{"compound": "Ca3Te2Se", "space_group": "P-3m1", "system": "absolute temperature 300 K", "method": "ML-r²SCAN+rVV10", "median relaxation time τ of the heat carriers [ps]": 15.5}
{"compound": "BaTiGe3O9", "space_group": "Pm", "system": "at 300 K", "method": "ML-DFT (r2SCAN)", "median relaxation time τ of the heat carriers [ps]": 4.8}
{"compound": "K3Ce3B3Se8S4", "space_group": "P-1", "system": "absolute temperature 300 K", "method": "ML-r²SCAN+rVV10", "median relaxation time τ of the heat carriers [ps]": 7.1}
{"compound": "CuAs2O6", "space_group": "P-31m", "system": "absolute temperature 300 K", "method": "ML-DFT (r2SCAN)", "median relaxation time τ of the heat carriers [ps]": 7.7}
{"compound": "Ru2PtTiO6", "space_group": "P2_1/c", "system": "absolute temperature 300 K", "method": "ML-r²SCAN+U", "median relaxation time τ of the heat carriers [ps]": 16.2}
{"compound": "Ba2Ca(NdO3)2", "space_group": "R-3m", "system": "absolute temperature 300 K", "method": "ML-DFT (r2SCAN)", "median relaxation time τ of the heat carriers [ps]": 2.60}
{"compound": "K2Ba4TeO2F10", "space_group": "Cm", "system": "absolute temperature 300 K", "method": "ML-DFT (r2SCAN)", "median relaxation time τ of the heat carriers [ps]": 6.0}
{"compound": "Y3Mg2VTe8", "space_group": "R-3m", "system": "absolute temperature 300 K", "method": "ML-DFT (r2SCAN)", "median relaxation time τ of the heat carriers [ps]": 35.5}
{"compound": "Zn5O8", "space_group": "C2/m", "system": "absolute temperature 300 K", "method": "ML-r²SCAN+U", "median relaxation time τ of the heat carriers [ps]": 9.2}
{"compound": "CsErZnTe3", "space_group": "P-1", "system": "at 300 K", "method": "ML-r²SCAN+rVV10", "median relaxation time τ of the heat carriers [ps]": 12.8}
{"compound": "NaScO2", "space_group": "R-3m", "system": "at 300 K", "method": "ML-DFT (r2SCAN)", "median relaxation time τ of the heat carriers [ps]": 4.01}
{"compound": "SrAl2Te4", "space_group": "I-4", "system": "absolute temperature 300 K", "method": "ML-r²SCAN+rVV10", "median relaxation time τ of the heat carriers [ps]": 6.1}